Rough figures, taken from calculations and perturbed at random.

The approximate DFT-HSE06 result for the metastable (0/−1) acceptor level below the conduction band of the P-Hf pair (P_Si–Hf_Si) in β-Si3N4 is 2.30 eV.
For a system consisting of the Ta-C pair (Ta_Hf–C_O) in ordered Hf0.5Zr0.5O2 (Pc, #7, an ordered alloy), the approximate DFT-r2SCAN (+3/−1) transition level above the valence band is 2.26 eV.
In approximate r²SCAN+rVV10, the interfacial work of separation associated with CuTe(001) [Pmmn] on a PtSe2(0001) [P-3m1] substrate is about 0.39 J/m^2.
In this work, the energy barrier for three-dimensional migration for H_i diffusion in gallium arsenide GaAs (charge state -1) at the approximate DFT-r2SCAN level is about 1.11 eV.
Question: For the GeS(001) [Pnma]/ZnP2(001) [P43212] heterojunction, what is the conduction band discontinuity ΔEc (positive if higher in GeS) in approximate r²SCAN+rVV10 with HSE06 band edges? Answer: -0.5 eV.
For the (0/−3) transition level above the valence band of the vacancy-Mg pair (V_Ga–Mg_Zn) in indium gallium zinc oxide InGaZnO4 (P2/m, #10, an ordered alloy) (remark: the host may rearrange around Mg_Zn–v_Ga(0)), approximate PBE0 yields about 2.03 eV.
The approximate DFT-HSE06 data give the binding energy (isolated defects minus complex) for neutral pair from neutral constituents for a silicon divacancy (V_Si–V_Si) in 3C-SiC (F-43m, #216) (remark: v_Si–v_Si(0) can rearrange into a lower defect; v_Si can rearrange into a lower defect) as 0.35 eV.
The approximate r²SCAN+rVV10 result for the interfacial work of separation of YGe(010) [Cmcm] on a Ti6Ge5(011) [Ibam] substrate is 2.7 J/m^2.
Here the energy change on segregation from the bulk for the Si0.5Ge0.5/amorphous Ti0.50(Si,Ge)0.50 interface (sample 2) with Sb in place of Si at site 1 of layer 5 (neighboring atoms: 2 Ge and 2 Si) is given by approximate r²SCAN (VASP, relaxed, spin orbit: False) as -0.4 eV.
